All values below are estimates from a machine-learned model of what the named method would give, not calculations or measurements. Some random noise has been added.

Estimated HSE06 predicts the neutral-pair binding energy for Y on the Ca sublattice and Au substituting for Ca side by side in CaF2 to be 6.18 eV.
Turning to the 1NN complex of the Br-on-O substitution with the Co_Sc substitutional defect in Sc2O3, the estimated HSE06 pair binding energy (energy of the isolated neutral defects minus that of the neutral pair) amounts to 1.5 eV.
The association energy (energy released on pairing, with all species neutral) obtained with estimated HSE06 for a complex of Pt at a site normally held by Ga and Ag on the Ga sublattice at nearest-neighbour separation in zinc-blende GaP is -0.01 eV.
The estimated HSE06 binding energy (energy released when two neutral defects form a neutral pair) for the C-on-O substitution and the As_O substitutional defect side by side in MgO (Fm-3m) is 1.5 eV.
In the estimated HSE06 description of the Be-on-La substitution and a vacancy on the La sublattice side by side in La2O3, the pairing energy (isolated neutral defects minus neutral pair, positive if bound) is -0.6 eV.
At the estimated HSE06 level, the neutral binding energy (referenced to the two isolated neutral defects, positive if pairing is favoured) for the Na-on-Ga substitution immediately neighbouring Pd on the Ga sublattice in wurtzite GaN is 0.5 eV.
Note that the estimated HSE06 neutral-state binding energy for the nearest-neighbour pair of the Ba_B substitutional defect and Si on the As sublattice in BAs is 1.31 eV.
Next is a single Sc atom replacing Si with one Mg atom in place of a host Si atom as its nearest neighbour in SiO2 (P3221), where estimated HSE06 puts the pair stabilization energy (energy saved by combining two neutral defects into a neutral complex) at about 1.7 eV.
When a complex of the Li interstitial and Ti on the Hf sublattice at nearest-neighbour separation in HfO2 (Pca21) is treated with estimated HSE06, the neutral-pair binding energy is 1.5 eV.
Within estimated HSE06, the defect-pair binding energy (all species neutral, positive for attraction) for a pair of adjacent defects in fluorite CaF2 comprising the F_i defect and interstitial Co comes to 6.30 eV.
System: one Zr atom in place of a host Te atom paired with one Sc atom in place of a host Te atom at nearest-neighbour distance in monolayer MoTe2; functional: estimated HSE06; pair binding energy (neutral charge states, negative if unbound): 1.0 eV.
The estimated HSE06 prediction for the binding energy (cost of moving the two defects far apart, all species neutral) of hafnon, HfSiO4 containing N occupying one O site and an interstitial F atom as nearest neighbours is 1.6 eV.
